ML estimates for known or invented materials

[ML-r2SCAN+U] Ag3ZnFe4O12 in Im-3: saturation magnetisation μ_0M_s = 0.127 T
[ML-r²SCAN] FeGaO2Y2 in #36: site magnetic moment (max.) = 2.66 Bohr magnetons